| Formula | Functional | Remark | VBO (first layer − the second layer) [eV] |
|---|---|---|---|
| Zn0.6875Cd0.3125Se/Zn0.3125Cd0.5625Mg0.125S on Hg0.5625Mg0.4375S(001) | ML-HSE06 + SOC | this method failed a lab check | 0.66 |